Neural-network predictions for materials that may not exist (not simulated directly):

We ran ML-r2SCAN on rhombohedral LiIn₂TaSe₆ [R3] and found that its r2SCAN-calculated gap in the absence of spin-orbit effects is 0.96 eV.